ML-r2SCAN+rVV10 gives triclinic C19H20AuNO3 (P1) a density of states effective mass for electrons of 6.3 m0.
ML-r2SCAN+rVV10 predicts that Cd4AsBr5 (Immm) has a density of states effective mass for electrons of 0.205 m0.
ML-r2SCAN+rVV10 gives Mg2P2Se6 (C2/m) a density of states effective mass for electrons of 1.27 m0.
ML-r2SCAN predicts that Pa2N3H (C2/m) has a density of states effective mass for electrons of 6.6 m0.
ML-r2SCAN+rVV10 predicts that tetragonal CrK2Cl4F (P4/mmm) has a density of states effective mass for electrons of 4.6 m0.
ML-r2SCAN+rVV10 predicts that triclinic zinc aluminum telluride ZnAl2Te4 (P-1) has a density of states effective mass for electrons of 0.66 m0.
ML-r2SCAN+rVV10 gives rhombohedral SnBeSbAs (R3m) a density of states effective mass for electrons of 0.70 m0.
ML-r2SCAN+rVV10 gives triclinic Si7H2BrF4LaO (P-1) a density of states effective mass for electrons of 2.24 m0.